Estimated by a model fitted to DFT

film of Nb4N5(001) on LaZn5(11-21); ML-estimated r²SCAN+rVV10; work per unit area to separate the interface into two free surfaces 2.13 J m-2
film of NbAs(103) on FeNi(100); ML-estimated r²SCAN+rVV10; work per unit area to separate the interface into two free surfaces 2.86 J m-2